# Surrogate-model predictions for possibly hypothetical materials (not first-principles results)

According to ML-r2SCAN+rVV10, Ti(0001)/ZrO₂(210) (polar orthorhombic hafnia structure) (remark: this method failed a lab check) has a reversible work per unit area to separate the interface into two free surfaces of 2.42 J/m².